Estimated by a model fitted to DFT

monoclinic HfO2 [P21/c], Y_Hf substitution beside lithium in place of one hafnium atom; surrogate HSE06; binding energy (positive if they attract) (Li_Hf(-3) + Y_Hf(-1) → Li_Hf–Y_Hf(-4)): -0.45 eV
Hf0.5Zr0.5O2 in hafnia's polar orthorhombic form, with Hf and Zr in alternate (001) planes, Ge-on-Zr substitution and a single Cu atom replacing Hf on neighbouring sites; ML-estimated HSE06; charge-neutral pair binding energy: 0.64 eV
wurtzite GaN, nearest-neighbor pair of an extra, interstitial gallium atom and a Cl_i interstitial; estimated HSE06; binding energy at E_F = the valence band's top: -0.85 eV
3C-SiC [F-43m], nearest-neighbour configuration of Bi at a site normally held by Si and Be substituting for Si; ML-estimated HSE06; complex binding energy for total charge +1: 0.26 eV
monoclinic Ga2O3, complex of one Sn atom in place of a host Ga atom and the Ca-on-Ga substitution at nearest-neighbour separation; ML-estimated HSE06; binding energy (positive if they attract) (Ca_Ga(-1) + Sn_Ga(+1) → Ca_Ga–Sn_Ga(0)): 0.42 eV
diamond, complex of magnesium at a carbon site and interstitial cobalt; ML-estimated HSE06; neutral binding energy: 5.14 eV
MgO [Fm-3m], C on Mg's site next to Li on Mg's site; ML-estimated HSE06; binding energy (positive if they attract) (C_Mg(-1) + Li_Mg(-1) → C_Mg–Li_Mg(-2)): 0.09 eV
silicon, S_Si substitutional defect with substitutional B on the Si site as its nearest neighbour; ML-predicted HSE06; energy released by the reaction B_Si(-1) + S_Si(+2) → B_Si–S_Si(+1): 0.8 eV